ErH2 on ZnTe(001)
functional: ML-DFT (r2SCAN)
interface energy: -0.2 J/m²